Task: estimate the ML-HSE06+SOC result for the InAs₁₋ₓSbₓ (x = 0.5)–AlAs₁₋ₓSbₓ (x = 0.5) heterointerface (substrate: CdSe(110)) (remark: this method failed a lab check).
Answer: conduction band discontinuity ΔEc (positive if higher in AlAs₀.₅Sb₀.₅) 0.78 eV

Q: What does ML-HSE06+SOC give for the GaP₁₋ₓSbₓ (x = 0.0625)–HgₓZn₁₋ₓS (x = 0.125) heterointerface (substrate: ZnSe(110)) (remark: this method failed a lab check)?
A: The conduction band discontinuity ΔEc (positive if higher in Hg₀.₁₂₅Zn₀.₈₇₅S) is -0.37 eV.

Task: estimate the ML-HSE06+SOC result for the GaAs₁₋ₓSbₓ (x = 0.875)–AlₓGa₁₋ₓAs (x = 0.9375) heterointerface (substrate: Ge(110)) (remark: this method failed a lab check).
Answer: conduction band discontinuity ΔEc (positive if higher in Al₀.₉₃₇₅Ga₀.₀₆₂₅As) 0.14 eV

Task: estimate the ML-HSE06+SOC result for the AlP₁₋ₓSbₓ (x = 0.875)–AlAs₁₋ₓSbₓ (x = 0.8125) heterointerface (substrate: InAs(001)) (remark: this method failed a lab check).
Answer: conduction band discontinuity ΔEc (positive if higher in AlAs₀.₁₈₇₅Sb₀.₈₁₂₅) 0.03 eV

Q: What does ML-HSE06+SOC give for In0.4375Ga0.5625As/Al0.25Ga0.75As on GaSb(110) (remark: this method failed a lab check)?
A: The conduction band discontinuity ΔEc (positive if higher in Al₀.₂₅Ga₀.₇₅As) is 0.26 eV.

Task: estimate the ML-HSE06+SOC result for the InₓGa₁₋ₓAs (x = 0.5625)–In₀.₂₅Ga₀.₇₅As₀.₂₅Sb₀.₇₅ heterointerface (substrate: Hg₀.₃₁₂₅Cd₀.₆₈₇₅S(110)) (remark: this method failed a lab check).
Answer: conduction band discontinuity ΔEc (positive if higher in In₀.₂₅Ga₀.₇₅As₀.₂₅Sb₀.₇₅) 0.58 eV

Q: What does ML-HSE06+SOC give for the Si₁₋ₓGeₓ (x = 0.90625)–In₀.₁₂₅Al₀.₈₁₂₅Ga₀.₀₆₂₅As heterointerface (substrate: Ge(110)) (remark: this method failed a lab check)?
A: The conduction band discontinuity ΔEc (positive if higher in In₀.₁₂₅Al₀.₈₁₂₅Ga₀.₀₆₂₅As) is 0.09 eV.

Task: estimate the ML-HSE06+SOC result for the In₀.₅Ga₀.₅As₀.₉₃₇₅Sb₀.₀₆₂₅–AlAs₁₋ₓSbₓ (x = 0.5) heterointerface (substrate: GaAs(110)) (remark: this method failed a lab check).
Answer: conduction band discontinuity ΔEc (positive if higher in AlAs₀.₅Sb₀.₅) 0.23 eV

Q: What does ML-HSE06+SOC give for Hg0.4375Cd0.5625S0.0625Se0.9375/Al0.4375Ga0.5625As0.0625Sb0.9375 on Zn0.5Cd0.5Te(110) (remark: this method failed a lab check)?
A: The conduction band discontinuity ΔEc (positive if higher in Al₀.₄₃₇₅Ga₀.₅₆₂₅As₀.₀₆₂₅Sb₀.₉₃₇₅) is 1.22 eV.

Task: estimate the ML-HSE06+SOC result for the In₀.₅₆₂₅Al₀.₄₃₇₅As₀.₇₅Sb₀.₂₅–InₓAl₁₋ₓSb (x = 0.125) heterointerface (substrate: InP(001)) (remark: this method failed a lab check).
Answer: conduction band discontinuity ΔEc (positive if higher in In₀.₁₂₅Al₀.₈₇₅Sb) 0.37 eV

Q: What does ML-HSE06+SOC give for Mg0.0625Zn0.9375O/GaN on GaN(0001) (remark: this method failed a lab check)?
A: The conduction band discontinuity ΔEc (positive if higher in GaN) is 0.26 eV.

Task: estimate the ML-HSE06+SOC result for Hg0.5625Zn0.4375S0.9375Te0.0625/In0.3125Ga0.6875P on Ge(110) (remark: this method failed a lab check).
Answer: conduction band discontinuity ΔEc (positive if higher in In₀.₃₁₂₅Ga₀.₆₈₇₅P) 1.01 eV